ML-DFT (r2SCAN) gives Cr3Zr on amorphous HfO2 (remark: a learned potential made the glass) an unrelaxed Wad of 3.32 J m⁻². ML-DFT (r2SCAN) gives HfO₂ with a Hf₃Al metal gate, with 7 O/nm² at the interface (remark: a learned potential made the glass) an unrelaxed Wad of 3.25 J m⁻². ML-DFT (r2SCAN) gives SiO₂ with an AlAu metal gate (remark: a learned potential made the glass) an unrelaxed Wad of 0.65 J m⁻². ML-DFT (r2SCAN) predicts that SiO₂ with a crystalline HfPtC₂ metal gate (remark: a learned potential made the glass) has an unrelaxed Wad of 0.91 J m⁻². ML-DFT (r2SCAN) predicts that crystalline Zr3WC4 on amorphous Al2O3 (remark: a learned potential made the glass) has an unrelaxed Wad of 1.38 J m⁻². ML-DFT (r2SCAN) gives HfO₂ with a Pt₃Re metal gate, with 2 O/nm² at the interface (remark: a learned potential made the glass) an unrelaxed Wad of 2.25 J m⁻². ML-DFT (r2SCAN) predicts that ZrO₂ with a Bi metal gate (remark: a learned potential made the glass) has an unrelaxed Wad of 0.17 J m⁻². ML-DFT (r2SCAN) predicts that ZrO₂ with a Tl₃Pd metal gate (remark: a learned potential made the glass) has an unrelaxed Wad of 0.27 J m⁻².